Calculated results with some random noise added

Formula & Space group & System & Functional & Remark & Result \\
\hline
α-Al2O3 & - & C_O-Cl_O pair & approximate HSE06 & - & binding energy of the pair in charge state +1 0.61 eV \\
hafnon, HfSiO4 & - & 1NN complex of F at a site normally held by O with Y at a site normally held by Hf & approximate HSE06 & - & binding energy for all-neutral constituents 6.59 eV \\
β-Ga2O3 & - & Sn-on-Ga substitution immediately neighbouring one F atom in place of a host O atom & approximate HSE06 & - & reaction energy gain for F_O(+1) + Sn_Ga(+1) + 2 e⁻ → F_O–Sn_Ga(0) -0.57 eV \\
CaF2 & Fm-3m & complex of a single Ca vacancy and O occupying one F site at nearest-neighbour separation & approximate HSE06 & O_F–v_Ca(-3) may not be converged; O_F–v_Ca can rearrange into a lower defect & binding energy (positive if they attract) (O_F(-1) + v_Ca(-2) → O_F–v_Ca(-3)) -1.92 eV \\
c-In2O3 & - & one Zn atom in place of a host In atom with substitutional Zn on the In site as its nearest neighbour & approximate HSE06 & the host may rearrange around Zn_In–Zn_In(+1); the host may rearrange around Zn_In(+1) & binding energy (positive if they attract) (Zn_In(0) + Zn_In(+1) → Zn_In–Zn_In(+1)) 1.43 eV \\
zinc-blende SiGe & F-43m & As_Si-P_Ge complex, an ordered alloy & approximate HSE06 & As_Si–P_Ge can rearrange into a lower defect & binding energy (positive if they attract) (between neutral defects) 0.21 eV \\
α-quartz SiO2 & - & nearest-neighbor pair of an extra, interstitial F atom and substitutional P on the Si sublattice & approximate HSE06 & P_Si–F_i(0) is lower with its parts further apart; F_i can rearrange into a lower defect & binding energy (attraction positive) for P_Si(+1) + F_i(-1) → P_Si–F_i(0) 0.97 eV \\
diamond cubic Si & - & S substituting for Si next to a vacant Si site & approximate HSE06 & - & binding energy of the -1 complex 2.77 eV \\
4H-SiC & - & interstitial F in the first coordination shell of a single F interstitial & approximate HSE06 & - & binding energy (positive if they attract) (Fermi level at the conduction band's bottom) -0.41 eV \\
wurtzite GaN & P63mc & nearest-neighbor pair of a Zn atom occupying a Ga site and Cd at a Ga site & approximate HSE06 & - & binding energy for all-neutral constituents 0.38 eV \\
HfZrO4 & Pc & Mg substituting for Hf next to Si in place of one Hf atom, an ordered alloy & approximate HSE06 & the host may rearrange around Mg_Hf–Si_Hf(0); the host may rearrange around Mg_Hf(0) & binding energy in the neutral charge state 1.8 eV \\
zinc-blende AlAs & - & C on the As sublattice directly beside C occupying one As site & approximate HSE06 & - & pair binding energy for a Fermi level at the conduction band's bottom -0.31 eV \\
w-AlN & - & nearest-neighbor pair of Li in place of one Al atom and Hf on the Al site & approximate HSE06 & - & binding energy (attraction positive) for Hf_Al(+1) + Li_Al(-2) → Hf_Al–Li_Al(-1) 1.58 eV \\
monoclinic ZrO2 & - & vacancy on the O sublattice and H at an interstitial site side by side & approximate HSE06 & the atom fills the vacancy & binding energy (positive if they attract) (v_O(+1) + H_i(-1) → v_O–H_i(0)) 2.14 eV \\
h-BN & P63/mmc & N on B's site next to N on B's site & approximate HSE06 & - & pair binding energy (N_B(+1) + N_B(+1) → N_B–N_B(+2)) -0.66 eV \\
InGaZnO4 & P2/m & Sn_Ga-V_In complex, an ordered alloy & approximate HSE06 & Sn_Ga–v_In(-2) can rearrange into a lower defect; Sn_Ga–v_In can rearrange into a lower defect & binding energy (positive if they attract) (Sn_Ga(+1) + v_In(-3) → Sn_Ga–v_In(-2)) 0.86 eV \\
orthorhombic Si2N2O & - & Al-on-Si substitution paired with an empty N lattice site at nearest-neighbour distance & approximate HSE06 & Al_Si–v_N can rearrange into a lower defect; v_N can rearrange into a lower defect & pair binding energy for a Fermi level at the conduction band's bottom -0.84 eV \\
HfO2 & Pca21 & complex of La on the Hf site and Y replacing a Hf atom & approximate HSE06 & - & binding energy (positive if they attract) (between neutral defects) 0.68 eV \\
tetragonal rutile SnO2 & - & Ga on Sn's site next to interstitial H & approximate HSE06 & - & fixed-charge binding energy for Ga_Sn(-1) + H_i(+1) → Ga_Sn–H_i(0) 0.77 eV \\
zinc-blende InP & - & complex of P at an In site and S on the P site & approximate HSE06 & - & binding energy with pair and constituents neutral 1.32 eV \\
wurtzite ZnO & P63mc & copper atom occupying a zinc site next to a zinc vacancy & approximate HSE06 & - & energy gain upon Cu_Zn(0) + v_Zn(+1) → Cu_Zn–v_Zn(+1) 0.03 eV \\
2H-MoS2 & - & C substituting for S and a single Re atom replacing Mo side by side & approximate HSE06 & the donor level of Re_Mo is probably too deep & binding energy (positive if they attract) (C_S(-1) + Re_Mo(+1) → C_S–Re_Mo(0)) 0.83 eV \\
hexagonal La2O3 & - & Si on the La sublattice paired with substitutional Si on the La site at nearest-neighbour distance & approximate HSE06 & - & fixed-charge binding energy for Si_La(+1) + Si_La(+1) → Si_La–Si_La(+2) -0.37 eV \\
α-BeO & - & B on Be's site next to F on O's site & approximate HSE06 & B_Be–F_O can rearrange into a lower defect & energy released by the reaction B_Be(-1) + F_O(-1) → B_Be–F_O(-2) 2.32 eV \\